# Approximate values from a learned model for materials that may not exist (not simulated directly)

- a-SiO2/a-HfO2 (oxide layer: 75% Sn + 25% Pa): ML-r²SCAN (remark: a learned potential made the glass; this method failed a lab check; the HfO2 is largely crystalline) threshold voltage shift -0.085 V
- Bi2BaPdO6 in R3: ML-r²SCAN total (electronic + ionic) dielectric constant 36.9
- AgScO2 in P6_3/mmc, No. 194: ML-r²SCAN+rVV10 average electron effective mass 0.71 m_0
- Ca2Pd6As3 (20-21) in P-62m, No. 189: ML-r²SCAN vacuum work function 4.07 eV
- amorphous N76Hf24 oxynitride with 28% N: ML-r²SCAN+rVV10 (remark: a learned potential made the glass) ΔEf -1.55 eV/atom
- monolayer WSSe (S side down) on Tl(10-10): ML-r²SCAN+rVV10 ideal work of separation (unrelaxed) 0.41 J m⁻²
- Cs3KSiO4 in P2_1/c, No. 14: ML-r²SCAN modulus of rigidity 12.0 GPa
- Nb (columbium), dilute Al solute: ML-r²SCAN heat of solution ΔH_sol from the pure element -0.75 eV
- amorphous Ge–As–Te–Se (19 at.% Ge, 35 at.% As, 13 at.% Te and 33 at.% Se): ML-r²SCAN+D3 (remark: a learned potential made the glass) formation energy E_f -0.01 eV/atom
- copper disulfide/3C-SiC(110) Schottky contact: ML-r²SCAN with HSE06 band edges (remark: this method failed a lab check) Schottky barrier height for electrons 0.07 eV
- CuZn(110)/X1 oxyorthosilicate-structured lanthanum oxyorthosilicate (−101): ML-r²SCAN+rVV10 with HSE06 band edges Schottky barrier height for electrons 2.81 eV
- Al0.4375Ga0.5625As/In0.3125Al0.5625Ga0.125P on GaP(001): ML-HSE06 + spin-orbit coupling (remark: this method failed a lab check) conduction band discontinuity ΔEc (positive if higher in In0.3125Al0.5625Ga0.125P) -0.25 eV
- GeSn (Sn content 12.5%)/HgCdS (Hg content 37.5%) heterojunction, pseudomorphic on InP(001): ML-HSE06 + spin-orbit coupling (remark: this method failed a lab check) valence band discontinuity ΔEv (positive if higher in Ge0.875Sn0.125) 1.53 eV
- PdGeS in Pca2_1, No. 29: ML-GW (G0W0 from HSE06) predicted VBM–CBM gap 0.62 eV
- YSnF7 (100) in P2_1, No. 4: ML-r²SCAN+rVV10 VBM depth below vacuum 10.27 eV
- chromium monoboride (010) grown on pentaniobium trisilicide (100): ML-r²SCAN+rVV10 (remark: this method failed a lab check) work of interfacial separation 4.78 J m⁻²
- BiO2 in P2/c, Bi vacancy: ML-HSE (remark: further charges may be stable) (+/0) level relative to the valence band maximum 1.24 eV
- Fe5Ni10Ge9 in P6_3/mcm, No. 193, neutral Va_Fe, Fe-rich: ML-r²SCAN defect formation enthalpy ΔHf 0.12 eV
- TiSi2N4 (0001) in P-3m1, No. 164: ML-r²SCAN VBM depth below vacuum 6.35 eV
- AgCaF3 in R3c: ML-r²SCAN incompressibility 61 GPa
- Sn6Sb4OU (131) in Cm, No. 8: ML-r²SCAN surface energy per unit area 0.37 J m⁻²
- amorphous Si–Sb–Se–S (12 at.% Si, 11 at.% Sb, 37 at.% Se and 40 at.% S): ML-r²SCAN+D3 (remark: a learned potential made the glass) formation energy E_f -0.24 eV/atom
- Li2CoGeS4 in P-3: ML-r²SCAN (remark: without LO-TO splitting) highest Γ-point phonon frequency 419 1/cm
- CaRh2Al3 in I4mm: ML-r²SCAN predicted VBM–CBM gap 0.00 eV